Approximate values: calculated results with some random noise added.

For the vacancy–As complex (VC–AsSi) in 4H-SiC, the approximate HSE06 binding energy (positive if they attract) (As_Si(+1) + v_C(-1) → As_Si–v_C(0)) is 2.1 eV.
Based on approximate r²SCAN (VASP, relaxed), the shift of the electron barrier for P for Si in plane 3 (site 1, with 4 Si as neighbours) at a contact of amorphous Ti0.50Si0.50 on Si, sample 3 is estimated at 0.0 eV.
Approximate HSE06 predicts the binding energy (positive if they attract) (between neutral defects) for Mn on Ga's site next to Sn on Ga's site in wurtzite GaN (P63mc) to be about 2.0 eV.
The entry for the silicon(001)/gadolinium disilicide interface, with interfacial Ti (remark: this method failed its lab check; 4f levels left out) records the approximate r²SCAN with HSE06 band edges electron barrier as 0.3 eV.
Note that the approximate HSE06+SOC hole barrier from the first layer into the second for the cadmium selenide/CdS1−xSex (x = 0.4375) heterojunction, (001) orientation, at the in-plane lattice constant of ZnTe is 0.35 eV.
For B replacing Mg (BMg) in MgO (Fm-3m), the approximate r²SCAN transition level above valence band (0/-1) is about 5.16 eV.
In this work, the electron barrier from the lower sheet into the upper for PtSTe on HfSe2 at the approximate r²SCAN+rVV10 with HSE06 band edges level is about 1.3 eV.
The approximate HSE06 metastable transition level above valence band (0/-1) for the vacancy–Si complex (VHf–SiHf) in polar orthorhombic HfO2 (Pca21) (remark: the host may rearrange around Si_Hf–v_Hf(0)) is 2.2 eV.
For reference, the approximate r²SCAN segregation energy at the deepest site for Na dissolved in Ag at 500 K is about -0.60 eV.
The binding energy (positive if they attract) (Nb_Ti(+1) + v_Sr(0) + h⁺ → Nb_Ti–v_Sr(+2)) obtained with approximate HSE06 for the vacancy–Nb complex (VSr–NbTi) in tetragonal TiSrO3 (I4/mcm) (remark: sensitive to the host's soft mode; the perfect host can distort, which the reference lacks; the host may rearrange around Nb_Ti–v_Sr(+2); a lower state of Nb_Ti–v_Sr(+2) may be missing; the host may rearrange around v_Sr(0)) is about 0.8 eV.
Approximate r²SCAN (Ansatz, on VASP's structure) | P_Si at the a-Ti0.33(Si,Ge)0.67/Si0.5Ge0.5 contact (sample 2, plane 1, site 1, neighbours: 2 Ge, 2 Si) | segregation energy from the bulk | -0.98 eV
The value we adopt for the approximate r²SCAN+rVV10 work of separation of R-3 magnesium titanate (01-12) with a C2/c gadolinium niobate (010) overlayer is about 2.08 J/m².
The approximate HSE06 result for the binding energy (positive if they attract) (v_Si(-2) + v_Si(-1) → v_Si–v_Si(-3)) of the vacancy–vacancy complex (VSi–VSi) in 4H-SiC (remark: v_Si–v_Si(-3) can rearrange into a lower defect; the host may rearrange around v_Si–v_Si(-3); v_Si can rearrange into a lower defect) is about -0.95 eV.
